crystal, theory, remark, barrier height Φ_Bn [eV]
monolayer HfS2 on Nb(110), ML-r²SCAN+rVV10 with HSE06 band edges, this method failed a lab check, 0.44
monolayer antimonene on Mo(111), ML-r²SCAN+rVV10 with HSE06 band edges, this method failed a lab check, 1.03
1L PtSe2 supported on Pt3Sn(111), ML-r²SCAN+rVV10 with HSE06 band edges, this method failed a lab check, 0.95
1L Bi2Se3 supported on CuZn(110), ML-r²SCAN+rVV10 with HSE06 band edges, this method failed a lab check, -0.81
1L MoSe2 supported on NiTe2, ML-r²SCAN+rVV10 with HSE06 band edges, this method failed a lab check, 0.80
1L PdSe2 supported on RuAl(110), ML-r²SCAN+rVV10 with HSE06 band edges, this method failed a lab check, 1.00
1L MoSSe (S side down) supported on Cu3Au(111), ML-r²SCAN+rVV10 with HSE06 band edges, this method failed a lab check, 0.39
1L Sb2Te3 supported on Co(0001), ML-r²SCAN+rVV10 with HSE06 band edges, this method failed a lab check, -0.35
1L α-In2Se3 (octahedral In down) supported on NiSi2(110), ML-r²SCAN+rVV10 with HSE06 band edges, this method failed a lab check, -0.37
1L HfSe2 supported on Ca2N, ML-r²SCAN+rVV10 with HSE06 band edges, this method failed a lab check, 0.07
1L SnSe2 supported on ZrSiTe, ML-r²SCAN+rVV10 with HSE06 band edges, this method failed a lab check, 0.24
monolayer MoSSe (S side down) on Pb(111), ML-r²SCAN+rVV10 with HSE06 band edges, this method failed a lab check, 0.24
1L MoSi2N4 supported on graphite, ML-r²SCAN+rVV10 with HSE06 band edges, this method failed a lab check, 0.98
monolayer PtS2 on ZrSiTe, ML-r²SCAN+rVV10 with HSE06 band edges, this method failed a lab check, 0.83
1L WS2 supported on VN(100), ML-r²SCAN+rVV10 with HSE06 band edges, this method failed a lab check, 0.30